# Neural-network predictions for materials that may not exist (not calculations)

[ML-r²SCAN] Lu3VRu8 in P3m1: energy of formation = -0.28 eV per atom
[ML-r²SCAN with HSE06 band edges] HfO4Sr2 in Pbam, native hafnium interstitial (remark: further charges may be stable): transition level above valence band (+1/0) = 4.86 eV
[ML-r²SCAN] Ti3V2Co4SnRu in P4/mbm: bulk modulus = 185 GPa
[ML-r²SCAN+rVV10 with HSE06 band edges] TiN(001) on Ti-ended CaTiO3(010) (orthorhombic perovskite structure): electron barrier = 0.15 eV